ML-r2SCAN+U+rVV10 gives KAgZnI4 [I-4] a CBM effective mass of 0.37 m_0. ML-r²SCAN predicts that Ba3La2(HPO3)6 [R-3] has a CBM effective mass of 25.5 m_0. ML-r²SCAN predicts that Pu3ScK2O12 [No. 5] has a CBM effective mass of 5.7 m_0. ML-r²SCAN predicts that Be2KP3O10 [No. 15] has a CBM effective mass of 0.55 m_0. ML-r²SCAN gives BiLuCaSrO8 [No. 81] a CBM effective mass of 0.70 m_0. ML-r2SCAN+rVV10 predicts that PbCaSr2S4 [No. 10] has a CBM effective mass of 0.45 m_0. ML-r²SCAN gives FeTaON2 [Pmc21] a CBM effective mass of 2.30 m_0. ML-r2SCAN+U gives FeBeZn2Si2O8 [No. 146] a CBM effective mass of 0.47 m_0. ML-r²SCAN predicts that Ti7ZrRa8O24 [No. 107] has a CBM effective mass of 0.90 m_0. ML-r²SCAN gives V3Ta3Ti2O16 [No. 2] a CBM effective mass of 5.5 m_0. ML-r2SCAN+rVV10 predicts that Sb2B3N3Te2S [No. 2] has a CBM effective mass of 0.39 m_0. ML-r²SCAN predicts that Cs2Ba2VPO8 [Pnma] has a CBM effective mass of 9.1 m_0. ML-r²SCAN gives Cs2LiYB6H24 [No. 202] a CBM effective mass of 1.79 m_0. ML-r²SCAN predicts that LiSF5 [No. 62] has a CBM effective mass of 3.3 m_0. ML-r2SCAN+U gives Cu2ZnMgO4 [No. 131] a CBM effective mass of 1.27 m_0. ML-r²SCAN predicts that TlCs2F3 [No. 157] has a CBM effective mass of 0.85 m_0.